The following values are all machine-learning estimates of the named functional's results, rather than calculations or measurements. Some random noise has been added.

Method: ML-r2SCAN; property: dopant segregation energy (best interface site relative to the semiconductor interior, negative if the interface is preferred); structure: Zr at an interstitial site sitting between the Mg film and the Ge(001) surface (remark: an idealized interface); value: about -1.51 eV.
Entry for SiGe containing Ca on the Ge sublattice and P occupying one Ge site as nearest neighbours: ML-HSE06 pair dissociation energy (energy needed to split the neutral pair into isolated neutral defects) = 1.09 eV.
The ML-HSE06 prediction for the neutral binding energy (referenced to the two isolated neutral defects, positive if pairing is favoured) of the Si_Ce substitutional defect and an interstitial W atom in adjacent positions in the fluorite CeO2 lattice is about 2.7 eV.
With the ML-HSE06 functional, the pair binding strength (energy by which the neutral pair lies below its separate neutral constituents) for Ga on the Si sublattice adjacent to one Y atom in place of a host Ge atom in SiGe, ordered as zinc blende (the real alloy is random) works out to 1.0 eV.
For Pd on Si(111) with the Ag interstitial at the interface (remark: an idealized interface), the ML-r2SCAN best-site segregation energy (interface minus semiconductor interior) is -2.1 eV.
This section concerns WSi-ended W5Si3(110) (W5Si3 structure) covered first with 9.0e14 Cl atoms per square centimetre and then with Al3Sc(111) (remark: not checked against measurements), whose impurity-modified work of separation in ML-r2SCAN is 0.7 J/m2.
When Ru(0001) on B-ended ZrB2(0001) (aluminium diboride structure) with 9.0e14 atoms/cm² of B where the two meet (remark: not checked against measurements) is treated with ML-r2SCAN, the relaxed work of separation is about 3.3 J/m2.
Checked the ML-HSE06 defect-pair binding energy (all species neutral, positive for attraction) for TiO2 (I41/amd) containing Hf at a site normally held by Ti and substitutional Co on the Ti site as nearest neighbours and got 0.7 eV.
With ML-HSE06, the binding energy of the added interstitial for the SeV cluster in Si (Fd-3m) after capturing one Zn atom in an interstitial position (remark: all defects neutral) is 4.79 eV.
The ML-r2SCAN value of the interfacial segregation energy (energy at the preferred interface site, taking the semiconductor interior as zero) for a single S atom replacing Si at the interface of RuO2 (rutile type) on Si(001) (remark: an idealized interface) is -3.50 eV.
Applied to the Au(111)/MoN-ended MoN(11-20) (δ-MoN structure) boundary decorated with 6.3e14 atoms/cm² of Ti (remark: this method has passed no lab check, and failed one on pairs that react), ML-r2SCAN+rVV10 gives the interfacial work of separation (both surfaces relaxed, impurity retained by the one that binds it more strongly) as 3.8 J/m2.
ML-r2SCAN+rVV10 relaxed separation work for an interface holding N at an areal density of 2.9 nm^-2 between In(101) and tetragonal zirconia-type HfO2(001) (remark: this method failed a lab check: a work of adhesion's change between two substrates): 0.7 J/m².
